# ML estimates for possibly hypothetical materials

CaFe2O4-type Co₂CaO₄, Ca-site Y (YCa) by ML-DD-RSH-CAM (remark: further charges may be stable) => (+1/0) donor level above the valence band 2.77 eV
iron trifluoride (FeF₃) (space group P3̄c1, no. 165), F vacancy (VF) by ML-DD-RSH-CAM (remark: further charges may be stable) => (+1/0) donor level above the valence band 6.61 eV
PbWO4 (space group P21/c) by ML-r2SCAN+U and HSE06 => ε(0) 25.2
GaCuFeGe(210) (space group F4̄3m, no. 216) by ML-r²SCAN => surface energy 0.74 J/m^2
NbAg₃S₄ (space group P4̄3m, no. 215), Nb-site Ta (TaNb) by ML-r2SCAN+rVV10 with HSE06 band edges (remark: further charges may be stable) => (0/−1) acceptor level above the valence band 2.45 eV
Pm-3m KTaO3(100) on Pnma CaZrO3(010) by ML-r2SCAN+rVV10 with HSE06 band edges => VBM of KTaO₃ relative to CaZrO₃ -0.62 eV
AgCs₅P₂ (space group P6₃/mmc, no. 194) by ML-r2SCAN+rVV10 => effective mass (holes) 1.53 m₀
a-Zr₀.₉₇Mg₀.₀₃O₁.₉₇ by ML-r²SCAN (remark: a learned potential made the glass) => total dielectric constant (electronic + ionic) 24.1
NbReP4 (space group Pmma) by ML-HSE06+D3 => ΔHf -0.58 eV per atom
iridium (Ir) (space group Fm3̄m, no. 225), Rh at infinite dilution by ML-r²SCAN => solution energy E_sol (elemental solute reference) -0.09 eV
chalcopyrite BeGeP₂, Be on the Ge site (BeGe), at the defect's most favorable μ limit by ML-r2SCAN with HSE06 band edges (remark: further charges may be stable) => formation energy with the Fermi level at midgap 0.76 eV
Zn8CrZr7N16 (space group P1) by ML-r²SCAN => ΔHf -0.98 eV per atom